Estimated by a model fitted to DFT

When rhombohedral Ga2O3(10-11) covered by Sr4P2O(101) is calculated with ML-estimated r2SCAN+rVV10, the ideal work of separation (W_sep) is 1.76 J m-2.
When LiCoO2(0001) covered by Sr2Sn(100) is calculated with ML-estimated r2SCAN+rVV10, the ideal work of separation (W_sep) is 1.74 J m-2.
We ran ML-estimated r2SCAN+rVV10 on BaMg2Sb2(10-11) covered by BaSiF6(11-20) and found that its ideal work of separation (W_sep) is 0.35 J m-2.
We ran ML-estimated r2SCAN+rVV10 on MgAl2O4(111) covered by NaNO3(10-11) and found that its ideal work of separation (W_sep) is 1.18 J m-2.
We ran ML-estimated r2SCAN+rVV10 on Ca3AsN(100) covered by CdO(100) and found that its ideal work of separation (W_sep) is 1.12 J m-2.
When BiAlO3(11-20) covered by CuBr(110) is calculated with ML-estimated r2SCAN+rVV10, the ideal work of separation (W_sep) is 0.77 J m-2.
When ZnGa2O4(110) covered by Cu3NbSe4(110) is calculated with ML-estimated r2SCAN+rVV10, the ideal work of separation (W_sep) is 1.15 J m-2.
We ran ML-estimated r2SCAN+rVV10 on Ru2Si(001) covered by Hf2Si(101) and found that its ideal work of separation (W_sep) is 4.65 J m-2.
When MoP2(111) covered by hexagonal NbN(10-10) is calculated with ML-estimated r2SCAN+rVV10, the ideal work of separation (W_sep) is 1.34 J m-2.
We ran ML-estimated r2SCAN+rVV10 on TaS3(10-1) covered by hexagonal La(0001) and found that its ideal work of separation (W_sep) is 2.58 J m-2.
We ran ML-estimated r2SCAN+rVV10 on F-43m ZnTe(111)B on P-3m1 CaMg2Bi2(0001) and found that its ideal work of separation (W_sep) is 0.85 J m-2.
When BaI2(001) covered by Rb2Te(111) is calculated with ML-estimated r2SCAN+rVV10, the ideal work of separation (W_sep) is 0.27 J m-2.
We ran ML-estimated r2SCAN+rVV10 on BAsO4(100) covered by PdGe(111) (remark: this method failed a lab check: work of separation) and found that its ideal work of separation (W_sep) is 0.64 J m-2.
We ran ML-estimated r2SCAN+rVV10 on BaSnO3(110) covered by TaGe2(10-10) (remark: this method failed a lab check: work of separation) and found that its ideal work of separation (W_sep) is 2.46 J m-2.
We ran ML-estimated r2SCAN+rVV10 on MoB2(10-14) covered by WSi2(101) and found that its ideal work of separation (W_sep) is 3.27 J m-2.
We ran ML-estimated r2SCAN+rVV10 on CuAlS2(110) covered by InGaAs2(100) [zincblende (110)] and found that its ideal work of separation (W_sep) is 0.6 J m-2.
We ran ML-estimated r2SCAN+rVV10 on P42/mnm RuO2(100) on Pnma Ir2Si(010) and found that its ideal work of separation (W_sep) is 2.76 J m-2.
When Pm-3m YbHg(100) on Pm-3m VTc(111) is calculated with ML-estimated r2SCAN+rVV10, the ideal work of separation (W_sep) is 2.95 J m-2.
We ran ML-estimated r2SCAN+rVV10 on BaF2(110) covered by TaB2(10-11) (remark: this method failed a lab check: work of separation) and found that its ideal work of separation (W_sep) is 0.87 J m-2.
We ran ML-estimated r2SCAN+rVV10 on SrMg2N2(0001) covered by δ-NbN(100) (remark: this method failed a lab check: work of separation) and found that its ideal work of separation (W_sep) is 1.44 J m-2.
When Ru5Si3(110) covered by CoPt(100) is calculated with ML-estimated r2SCAN+rVV10, the ideal work of separation (W_sep) is 4.28 J m-2.
We ran ML-estimated r2SCAN+rVV10 on Pm-3m PdCu3(110) on I-43d Sc4C3(110) (remark: this method failed a lab check: work of separation) and found that its ideal work of separation (W_sep) is 3.35 J m-2.
When CsCl(100) covered by PtP2(100) is calculated with ML-estimated r2SCAN+rVV10, the ideal work of separation (W_sep) is 0.61 J m-2.
When Cu(100) covered by CoGe(100) is calculated with ML-estimated r2SCAN+rVV10, the ideal work of separation (W_sep) is 3.03 J m-2.